These calculated values have been blurred a little, so none is exact

| Crystal | Symmetry | System | Method | Remark | Result |
|---|---|---|---|---|---|
| theta-Al2O3 | - | Hf_Al-N_O pair | approximate HSE06 | - | binding energy (positive if they attract) (between neutral defects) 3.71 eV |
| cubic diamond (C) | - | Si on C's site next to interstitial H | approximate HSE06 | - | pair binding energy (Si_C(0) + H_i(-1) → Si_C–H_i(-1)) -0.21 eV |
| wurtzite GaN | P63mc | Zn on the Ga site beside C substituting for N | approximate HSE06 | - | binding energy (positive if they attract) (C_N(-1) + Zn_Ga(-1) → C_N–Zn_Ga(-2)) -0.68 eV |
| m-HfO2 | - | Al at a site normally held by Hf in the first coordination shell of Sr at a site normally held by Hf | approximate HSE06 | the host may rearrange around Al_Hf–Sr_Hf(0); the host may rearrange around Al_Hf–Sr_Hf(-1) | 0/-1 thermodynamic level (from VBM) 0.67 eV |
| 2H-MoS2 | - | Ta_Mo substitution beside a N atom occupying a S site | approximate HSE06 | - | reaction energy gain for N_S(0) + Ta_Mo(-1) + h⁺ → N_S–Ta_Mo(0) 0.14 eV |
| 4H-SiC | P63mc | B at a site normally held by Si with Mg on the Si sublattice as its nearest neighbour | approximate HSE06 | B_Si–Mg_Si can rearrange into a lower defect | fixed-charge binding energy for B_Si(-1) + Mg_Si(-1) → B_Si–Mg_Si(-2) -0.38 eV |
| ZB InP | - | complex of Se occupying one P site and the O_P substitutional defect at nearest-neighbour separation | approximate HSE06 | - | binding energy for E_F pinned at mid-gap 0.13 eV |
| Sc2O3 | - | Ru_int [+1], bixbyite, unpaired electrons: 1 | approximate r2SCAN | - | migration barrier (in all three dimensions) 1.94 eV |
| wurtzite AlN | P63mc | Zn_Al substitution beside a calcium atom occupying an aluminum site | approximate HSE06 | - | reaction energy gain for Ca_Al(0) + Zn_Al(0) → Ca_Al–Zn_Al(0) 0.41 eV |
| Hf0.5Zr0.5O2 in hafnia's polar orthorhombic form, with Hf and Zr in alternate (001) planes | - | O vacancy as a nearest neighbour of an empty Zr lattice site | approximate HSE06 | v_O–v_Zr(-6) may not be converged | -4/-6 ionization level above the VBM 5.49 eV |
| wurtzite ZnO | P63mc | complex of interstitial H and substitutional Al on the Zn site at nearest-neighbour separation | approximate HSE06 | at or just beyond a band edge in HSE06 | energy of the +2/0 transition above the valence band top 2.6 eV |
| cubic Y2O3 | Ia-3 | Ca on Y's site next to Si on Y's site | approximate HSE06 | - | location of ε(0/-2) above the valence band edge 4.5 eV |